Neural-network predictions (not first-principles results):

| crystal | symmetry | case | functional | result |
|---|---|---|---|---|
| Te2NiPdZn2Ga2 | P-4m2 | - | ML-r²SCAN | crystal binding energy relative to isolated atoms 3.04 eV/atom |
| HfIrGa | P-62m | - | ML-r²SCAN | mean atomic volume 16.7 Å^3/atom |
| Nb2CuAuF6 | P-1 | - | ML-r²SCAN | C66 13.4 GPa |
| NaAuF4 | I4/mcm | 300 K | ML-r²SCAN | heat-capacity-weighted phonon–phonon linewidth in per cent of frequency 5.95 |
| In3ScO6 | Ia-3 | 300 K | ML-r²SCAN | lattice component of thermal conductivity (κl) 10.8 W/(m K) |
| Sr3Ga3TaSi2O14 | R3 | - | ML-r²SCAN | largest thickness-shear coupling k² 4.5 % |
| BaInTe2F | P4/nmm | - | ML-r2SCAN shifted to the HSE06 gap + SOC | direct-transition absorption onset at α = 1 × 10⁴ cm⁻¹ 1.30 eV |
| Ba4Sr5Ir | I4/mmm | - | ML-r²SCAN | DOS at the Fermi level 0.77 per eV per atom |